Surrogate-model predictions

crystal & method & remark & result \\
\hline
Pd$_2$B(010) deposited on trigonal SiO$_2$(10-10) & ML-estimated r²SCAN+rVV10 & this method failed a lab check: work of separation & work of interfacial separation 2.13 J/m^2 \\
SnO(001) deposited on PtGeSe(100) & ML-estimated r²SCAN+rVV10 & - & work of interfacial separation 0.56 J/m^2 \\
TaSi$_2$(10-11) deposited on ZnF$_2$(100) & ML-estimated r²SCAN+rVV10 & this method failed a lab check: work of separation & work of interfacial separation 1.25 J/m^2 \\
I4/mmm Ba3In2O6(001) on P42/mnm CoF2(100) & ML-estimated r²SCAN+rVV10 & - & work of interfacial separation 0.72 J/m^2 \\
α-W(110) deposited on BaPbO$_3$(001) & ML-estimated r²SCAN+rVV10 & this method failed a lab check: work of separation & work of interfacial separation 4.19 J/m^2 \\
R-3m BaGeF6(10-10) on Fm-3m Rb2TeCl6(100) & ML-estimated r²SCAN+rVV10 & - & work of interfacial separation 0.44 J/m^2 \\
La$_2$BiO$_2$(101) deposited on ZrPtGe(100) & ML-estimated r²SCAN+rVV10 & - & work of interfacial separation 2.75 J/m^2 \\
fcc Co(100) deposited on NaLuS$_2$(10-14) & ML-estimated r²SCAN+rVV10 & this method failed a lab check: work of separation & work of interfacial separation 1.34 J/m^2 \\
SrF$_2$(111) deposited on Li$_2$Te(111) & ML-estimated r²SCAN+rVV10 & - & work of interfacial separation 0.37 J/m^2 \\
TaC(100) deposited on Bi$_2$Ir$_2$O$_7$(100) & ML-estimated r²SCAN+rVV10 & - & work of interfacial separation 2.11 J/m^2 \\
Pt(100) deposited on ZrN(100) & ML-estimated r²SCAN+rVV10 & - & work of interfacial separation 3.89 J/m^2 \\
RhSi(111) deposited on LuPO$_4$(100) & ML-estimated r²SCAN+rVV10 & this method failed a lab check: work of separation & work of interfacial separation 0.77 J/m^2 \\
BaO(100) deposited on Mg$_3$Sb$_2$(0001) & ML-estimated r²SCAN+rVV10 & - & work of interfacial separation 1.16 J/m^2 \\
Li(100) deposited on BaPbO$_3$(100) & ML-estimated r²SCAN+rVV10 & this method failed a lab check: work of separation & work of interfacial separation 4.43 J/m^2 \\
Fm-3m NdTe(100) on P42/mnm SnO2(100) & ML-estimated r²SCAN+rVV10 & this method failed a lab check: work of separation & work of interfacial separation 1.83 J/m^2 \\
Al$_3$Sc(111)/zinc blende-structured BN(110) & ML-estimated r²SCAN+rVV10 & this method failed its lab check & work of separation (WoS) 1.51 J/m^2 \\
Co$_2$B(101) deposited on Pt(110) & ML-estimated r²SCAN+rVV10 & - & work of interfacial separation 4.99 J/m^2 \\
ZrIr$_3$(100) deposited on MoC(10-11) & ML-estimated r²SCAN+rVV10 & - & work of interfacial separation 4.91 J/m^2 \\
Ag(110) deposited on Sr$_2$NBr(10-14) & ML-estimated r²SCAN+rVV10 & this method failed a lab check: work of separation & work of interfacial separation 1.09 J/m^2 \\
I4/mmm Pt2Si(101) on P63/mcm Ti5Si3(10-11) & ML-estimated r²SCAN+rVV10 & - & work of interfacial separation 3.66 J/m^2 \\
P63/mmc Lu(10-10) on Pnma PdSi(011) & ML-estimated r²SCAN+rVV10 & - & work of interfacial separation 4.07 J/m^2 \\
MgB$_2$(10-10) deposited on KAlF$_4$(102) & ML-estimated r²SCAN+rVV10 & this method failed a lab check: work of separation & work of interfacial separation 0.61 J/m^2 \\
FePt(001) deposited on Si(100) & ML-estimated r²SCAN+rVV10 & this method failed a lab check: work of separation & work of interfacial separation 4.88 J/m^2 \\
Sr(10-10) deposited on KInTe$_2$(100) & ML-estimated r²SCAN+rVV10 & this method failed a lab check: work of separation & work of interfacial separation 1.47 J/m^2 \\
LaNi$_2$(110) deposited on V$_2$C(110) & ML-estimated r²SCAN+rVV10 & - & work of interfacial separation 3.81 J/m^2 \\
trigonal La$_2$O$_3$(0001) deposited on MnTe(10-12) & ML-estimated r²SCAN+rVV10 & - & work of interfacial separation 0.86 J/m^2 \\
ZrCoBi(110) deposited on BaF$_2$(110) & ML-estimated r²SCAN+rVV10 & - & work of interfacial separation 1.02 J/m^2 \\
YCu$_5$(10-10) deposited on TiAl$_3$(112) & ML-estimated r²SCAN+rVV10 & - & work of interfacial separation 2.74 J/m^2 \\
HfB$_2$(10-11) deposited on Ti(10-10) & ML-estimated r²SCAN+rVV10 & - & work of interfacial separation 4.52 J/m^2 \\
P63/mcm Nb5N6(10-10) on I4/mmm Ca4Sb2O(001) & ML-estimated r²SCAN+rVV10 & this method failed a lab check: work of separation & work of interfacial separation 1.85 J/m^2 \\
YbPd(110) deposited on Cu$_3$TaSe$_4$(110) & ML-estimated r²SCAN+rVV10 & this method failed a lab check: work of separation & work of interfacial separation 1.62 J/m^2 \\
HgPo(110) deposited on Nb$_3$B$_4$(001) & ML-estimated r²SCAN+rVV10 & - & work of interfacial separation 2.77 J/m^2 \\